Properties predicted by machine learning.

[ML-DFT-r2SCAN] amorphous cobalt-nickel-phosphorus (77 at.% Co, 6 at.% Ni and 17 at.% P) (remark: a learned potential made the glass): per-atom formation energy = -0.1 eV per atom
[ML-DFT-r2SCAN] amorphous zirconium-tantalum-nickel (54 at.% Zr, 25 at.% Ta and 21 at.% Ni) (remark: a learned potential made the glass): per-atom formation energy = 0.0 eV per atom
[ML-r²SCAN+rVV10] non-crystalline Ta₁₆.₃Ti₁₀.₇La₄.₄O₆₈.₇ (remark: a learned potential made the glass): per-atom formation energy = -3.2 eV per atom
[ML-DFT-r2SCAN] amorphous gallium-iron-bismuth-boron (42 at.% Ga, 32 at.% Fe, 8 at.% Bi and 18 at.% B) (remark: a learned potential made the glass): per-atom formation energy = 0.2 eV per atom
[ML-r²SCAN+rVV10] non-crystalline Ga₁₅.₇In₁₄.₄Zn₁₂.₃O₅₇.₅ (remark: a learned potential made the glass): per-atom formation energy = -1.8 eV per atom
[ML-DFT-r2SCAN] amorphous cobalt-zinc-niobium (65 at.% Co, 18 at.% Zn and 17 at.% Nb) (remark: a learned potential made the glass): per-atom formation energy = 0.1 eV per atom
[ML-r²SCAN+rVV10] amorphous C62N19Si13Al6 at 2.788 g/cm³ (remark: a learned potential made the glass): per-atom formation energy = 0.0 eV per atom
[ML-r²SCAN+rVV10] amorphous Al71Ni29 oxide (remark: a learned potential made the glass): per-atom formation energy = -2.9 eV per atom
[ML-DFT-r2SCAN] amorphous iron-tantalum-phosphorus (54 at.% Fe, 22 at.% Ta and 24 at.% P) (remark: a learned potential made the glass): per-atom formation energy = -0.2 eV per atom
[ML-r²SCAN+rVV10] amorphous Au72Ge24Al4 oxide (remark: a learned potential made the glass): per-atom formation energy = -1.1 eV per atom
[ML-r²SCAN+rVV10] amorphous Mg oxide (remark: a learned potential made the glass): per-atom formation energy = -2.8 eV per atom
[ML-r²SCAN+rVV10] amorphous Mo40La36Al24 oxide (remark: a learned potential made the glass): per-atom formation energy = -3.0 eV per atom
[ML-r²SCAN+rVV10] non-crystalline gallium-tellurium (9 at.% Ga and 91 at.% Te) (remark: a learned potential made the glass): per-atom formation energy = 0.0 eV per atom
[ML-r²SCAN+rVV10] amorphous Zr47Zn31B22 oxide (remark: a learned potential made the glass): per-atom formation energy = -2.9 eV per atom
[ML-r²SCAN+rVV10] non-crystalline arsenic-sulfur (14 at.% As and 86 at.% S) (remark: a learned potential made the glass): per-atom formation energy = 0.0 eV per atom
[ML-r²SCAN+rVV10] non-crystalline Y₃₂.₆Ti₆.₂O₆₁.₂ (remark: a learned potential made the glass): per-atom formation energy = -3.8 eV per atom
[ML-r²SCAN+rVV10] non-crystalline Si₃₇.₇B₅.₁O₅.₁N₅₂ (remark: a learned potential made the glass): per-atom formation energy = -1.2 eV per atom
[ML-r²SCAN+rVV10] amorphous Si80Ga15Sn5 oxide (remark: a learned potential made the glass): per-atom formation energy = -2.7 eV per atom
[ML-r²SCAN+rVV10] amorphous In60Te21S19 (remark: a learned potential made the glass): per-atom formation energy = -0.3 eV per atom
[ML-r²SCAN+rVV10] non-crystalline zirconium-nitrogen-oxygen (59 at.% Zr, 34 at.% N and 7 at.% O, 3.077 g/cc) (remark: a learned potential made the glass): per-atom formation energy = -1.2 eV per atom
[ML-r²SCAN+rVV10] amorphous Ge2S80Se18 (remark: a learned potential made the glass): per-atom formation energy = 0.1 eV per atom
[ML-r²SCAN+rVV10] non-crystalline Hf₂₁.₉Al₁₅.₂O₅₅.₃N₇.₅ (remark: a learned potential made the glass): per-atom formation energy = -3.3 eV per atom
[ML-r²SCAN+rVV10] non-crystalline Si₂₉.₂Y₉.₇O₃₇.₃N₂₃.₈ (remark: a learned potential made the glass): per-atom formation energy = -2.4 eV per atom
[ML-r²SCAN+rVV10] non-crystalline Si₁₉.₃Hf₁₄O₆₆.₇ (remark: a learned potential made the glass): per-atom formation energy = -3.2 eV per atom